| compound | functional | remark | hole injection barrier [eV] |
|---|---|---|---|
| Ag3Sn(100) on SiGe(110) | ML-r2SCAN+rVV10 with HSE06 band edges | this method failed a lab check | 0.2 |
| Pm-3m FeRh(110) on P4/mmm TlAlF4(001) | ML-r2SCAN+rVV10 with HSE06 band edges | this method failed a lab check | 3.1 |
| W2C(101) on B4C(010) | ML-r2SCAN+rVV10 with HSE06 band edges | this method failed a lab check | 1.5 |
| Pm-3m PrHg(111) on Pbcm PbO(100) | ML-r2SCAN+rVV10 with HSE06 band edges | this method failed a lab check; 4f levels left out | 2.8 |
| Hf(10-10) on RbYS2(10-14) | ML-r2SCAN+rVV10 with HSE06 band edges | this method failed a lab check | 2.9 |
| I4/mcm Ir3Si(101) on P-3m1 Rb2PtC2(11-20) | ML-r2SCAN+rVV10 with HSE06 band edges | this method failed a lab check | 0.9 |
| Zr3Al3C5(0001) on Bi2Te3(0001) | ML-r2SCAN+rVV10 with HSE06 band edges | this method failed a lab check | 1.0 |
| Hf(10-10) on GeSb2Te4(0001) | ML-r2SCAN+rVV10 with HSE06 band edges | this method failed a lab check | 0.2 |
| R-3m Sb(0001) on Pnma TcP3(100) | ML-r2SCAN+rVV10 with HSE06 band edges | this method failed a lab check | 0.7 |
| Zr3Ge(110) on GaAs(110) | ML-r2SCAN+rVV10 with HSE06 band edges | this method failed a lab check | 0.6 |
| Fm-3m Ir(110) on P4/nmm Ba2OTe(001) | ML-r2SCAN+rVV10 with HSE06 band edges | this method failed a lab check | 2.0 |
| Zr(0001) on Ge(111), lattice match 3 | ML-r2SCAN+rVV10 with HSE06 band edges | this method failed a lab check | 0.1 |
| Ta2N(10-10) on ZnGa2Te4(100) | ML-r2SCAN+rVV10 with HSE06 band edges | this method failed a lab check | 0.6 |
| Ti2O(0001) on CdO(100) | ML-r2SCAN+rVV10 with HSE06 band edges | this method failed a lab check | 2.2 |
| Fm-3m ScSe(100) on Fm-3m Na2Te(111) | ML-r2SCAN+rVV10 with HSE06 band edges | this method failed a lab check | 2.2 |
| PrH2(110) on CdTe(110) | ML-r2SCAN+rVV10 with HSE06 band edges | this method failed a lab check; 4f levels left out | 1.2 |
| Mo(110) on SnSb2Te4(0001), lattice match 2 | ML-r2SCAN+rVV10 with HSE06 band edges | this method failed a lab check | 0.3 |
| Pm-3m CoGa(110) on P-4m2 Si3Ge(112) [diamond structure (110)] | ML-r2SCAN+rVV10 with HSE06 band edges | this method failed a lab check | 0.5 |
| Co2AlSi2(0001) on WSe2(0001), lattice match 2 | ML-r2SCAN+rVV10 with HSE06 band edges | this method failed a lab check | 0.5 |
| P4/mbm Mo3B2(100) on P63/mmc BAs(0001) | ML-r2SCAN+rVV10 with HSE06 band edges | this method failed a lab check | 0.4 |
| LaCu2(10-11) on BaWO4(001) | ML-r2SCAN+rVV10 with HSE06 band edges | this method failed a lab check | 5.3 |
| C2/m Ni3Sn4(20-1) on P63mc AlN(10-10) | ML-r2SCAN+rVV10 with HSE06 band edges | this method failed a lab check | 2.7 |
| TaNi3(010) on LaVO4(001) | ML-r2SCAN+rVV10 with HSE06 band edges | this method failed a lab check | 4.2 |
| SrPd5(0001) on Cu2SiS3(010) | ML-r2SCAN+rVV10 with HSE06 band edges | this method failed a lab check | 1.0 |
| Ni2B(110) on t-HfO2(001) | ML-r2SCAN+rVV10 with HSE06 band edges | this method failed a lab check | 4.4 |
| SrHg(100) on cubic C(111) | ML-r2SCAN+rVV10 with HSE06 band edges | this method failed a lab check | 1.3 |
| NdHg(100) on MnO2(110) | ML-r2SCAN+rVV10 with HSE06 band edges | this method failed a lab check; 4f levels left out | 1.7 |
| Tm(10-10) on CaZrO3(100) | ML-r2SCAN+rVV10 with HSE06 band edges | this method failed a lab check; 4f levels left out | 5.0 |
| TiB2(10-12) on Ba2In2O5(100) | ML-r2SCAN+rVV10 with HSE06 band edges | this method failed a lab check | 2.0 |
| Au(110) on GeAsSe(001) | ML-r2SCAN+rVV10 with HSE06 band edges | this method failed a lab check | 1.6 |
| Fm-3m CoSi2(111) on Fd-3m Ag2MoO4(111) | ML-r2SCAN+rVV10 with HSE06 band edges | this method failed a lab check | 1.8 |
| Pd5B2(100) on PbS(100) | ML-r2SCAN+rVV10 with HSE06 band edges | this method failed a lab check | 0.4 |